Machine-learning estimates, not calculations

{"compound": "Fm-3m Ag(111) on C2/c LuNbO4(010)", "method": "estimated r2SCAN+rVV10", "remark": "this method failed a lab check: work of separation", "separation work [J/m^2]": 0.5}
{"compound": "P213 RhSi(110) on R-3c AlF3(10-14)", "method": "estimated r2SCAN+rVV10", "remark": "this method failed a lab check: work of separation", "separation work [J/m^2]": 0.52}
{"compound": "Im-3m Mo(110) on Pc Ag2ZnSiO4(010)", "method": "estimated r2SCAN+rVV10", "remark": "this method failed a lab check: work of separation", "separation work [J/m^2]": 2.39}
{"compound": "TaB(010) on NiB(111)", "method": "estimated r2SCAN+rVV10", "separation work [J/m^2]": 5.1}